crystal; symmetry; case; method; remark; formation energy with Fermi level at valence band top (charge 0) [eV]
rhombohedral Rb2Sn(IO3)6; R-3; antimony-for-tin substitution, in the growth that favours it most; ML-r²SCAN with HSE06 band edges; further charges may be stable; 0.7
hexagonal SrZn(CO3)F2; P6_3/m; oxygen-on-fluorine antisite defect, in the growth that favours it most; ML-r²SCAN with HSE06 band edges; further charges may be stable; 2.0